Estimated by a model fitted to DFT

C2/m Gd3BiO3(001) on P63mc CdBr2(0001) [4H polytype] / estimated r2SCAN+rVV10 / work of separation 0.5 J/m²